These calculated values have been blurred a little, so none is exact.

In approximate HSE, the binding energy (positive if they attract) (between neutral defects) associated with a Te_Si-C_Si pair in diamond cubic elemental silicon (#227) is 1.12 eV.
The approximate HSE result for the binding energy (positive if they attract) (between neutral defects) of an Y_Hf-Mg_Hf pair in baddeleyite-type hafnium(IV) oxide is 0.70 eV.
The approximate HSE result for the binding energy (positive if they attract) (between neutral defects) of a V_P-C_P pair in zinc-blende indium monophosphide is 1.90 eV.
Q: What is the approximate HSE binding energy (positive if they attract) (between neutral defects) for a F_i-Al_Si pair in elemental silicon-I? A: about 2.88 eV.
The table lists the approximate HSE binding energy (positive if they attract) (between neutral defects) for a Si_Al-Si_Al pair in rhombohedral lanthanum aluminium oxide as about -0.07 eV.
With exchange and correlation described by approximate HSE, the binding energy (positive if they attract) (between neutral defects) for S on O's site next to S on O's site in beta-Ga2O3 (C2/m) is about 0.18 eV.
Approximate HSE predicts the binding energy (positive if they attract) (between neutral defects) for interstitial F next to interstitial F in 4H-SiC (P63mc) to be 3.70 eV.
For a V_Si-Sb_Si pair in zinc-blende GeSi (ordered alloy structure) (remark: Sb_Si–v_Si(0) can rearrange into a lower defect; Sb_Si–v_Si can rearrange into a lower defect), the binding energy (positive if they attract) (between neutral defects) at the approximate HSE level of theory is about 0.60 eV.
In approximate HSE, the binding energy (positive if they attract) (between neutral defects) associated with P on Si's site next to vanadium (V, which isn't a vacancy) on Si's site in 4H-SiC (P63mc) is about 1.7 eV.
Turning to a V_In-Si_In pair in CuAu-I ordered As2GaIn (#115, ordered alloy structure) (remark: v_In can rearrange into a lower defect), the approximate HSE binding energy (positive if they attract) (between neutral defects) amounts to about 0.47 eV.
Approximate HSE predicts the binding energy (positive if they attract) (between neutral defects) for a Ca_Hf-Al_Hf pair in monoclinic hafnium(IV) oxide (remark: the host may rearrange around Al_Hf–Ca_Hf(0); the host may rearrange around Ca_Hf(0)) to be 1.40 eV.
Approximate HSE | a H_i-Si_Hf pair in HfZrO4 (hafnium zirconate) (#7, ordered alloy structure) | binding energy (positive if they attract) (between neutral defects) | about 0.56 eV
Within approximate HSE, the binding energy (positive if they attract) (between neutral defects) for O on As's site next to Te on As's site in zinc-blende AlAs (F-43m) (remark: the host may rearrange around O_As–Te_As(0)) comes to 1.69 eV.
The approximate HSE prediction for the binding energy (positive if they attract) (between neutral defects) of a H_i-F_O pair in tetragonal strontium titanium trioxide (remark: sensitive to the host's soft mode; the perfect host can distort, which the reference lacks) is about 0.11 eV.
For a system consisting of Al on Ga's site next to a vacancy of In in InGaZnO4 (P2/m, an ordered alloy) (remark: the host may rearrange around Al_Ga–v_In(0); Al_Ga–v_In can rearrange into a lower defect; the host may rearrange around v_In(0)), the approximate HSE binding energy (positive if they attract) (between neutral defects) is about 0.3 eV.
Note that the approximate HSE binding energy (positive if they attract) (between neutral defects) for a Ge_Si-C_Si pair in c-elemental silicon is -0.14 eV.
System: an In_Ga-F_O pair in monoclinic gallium sesquioxide; functional: approximate HSE; binding energy (positive if they attract) (between neutral defects): about -0.17 eV.
Our approximate HSE estimate of the binding energy (positive if they attract) (between neutral defects) for a Zn_Al-Mg_Al pair in w-aluminium nitride is about -0.23 eV.
